As2CaMgSr (Cmc21) / ML-hybrid DFT (HSE06) / predicted VBM–CBM gap: 1.62 eV
N3PSr2 (Cmce) / ML-G0W0 with spin-orbit coupling / predicted VBM–CBM gap: 4.01 eV
GeSn2Te6 (P-31m) / ML-HSE06+D3 / predicted VBM–CBM gap: 0.00 eV
La3Ce3P2Se6 (P-31m) / ML-hybrid DFT (HSE06) / predicted VBM–CBM gap: 1.18 eV
PtAs2O7 (P21/c) / ML-hybrid DFT (HSE06) / predicted VBM–CBM gap: 3.05 eV
Ga7InSe20 (Cm) / ML-G0W0 with spin-orbit coupling / predicted VBM–CBM gap: 1.90 eV
Mg7Mn2O12V3 (P-1) / ML-hybrid DFT (HSE06) / predicted VBM–CBM gap: 3.08 eV
Pb15TiO17 (Pmm2) / ML-DD-r²SCANH with spin-orbit coupling / predicted VBM–CBM gap: 2.53 eV
AgS4SiY (Amm2) / ML-hybrid DFT (HSE06) / predicted VBM–CBM gap: 2.79 eV
FO6SbTa2 (Imma) / ML-G0W0 with spin-orbit coupling / predicted VBM–CBM gap: 3.63 eV
Si5Sb3H (P-3m1) / ML-hybrid DFT (HSE06) / predicted VBM–CBM gap: 0.79 eV
AgCo2F5 (R3) / ML-hybrid DFT (HSE06) / predicted VBM–CBM gap: 3.72 eV
BiCs2F6 (P-3m1) / ML-hybrid DFT (HSE06) / predicted VBM–CBM gap: 1.24 eV
N6Sb3Sc (P21/m) / ML-HSEsol / predicted VBM–CBM gap: 1.97 eV
S8Sb3Tl3U (R-3m) / ML-hybrid DFT (HSE06) / predicted VBM–CBM gap: 1.15 eV
BrCdI5Si (Cm) / ML-hybrid DFT (HSE06) / predicted VBM–CBM gap: 2.97 eV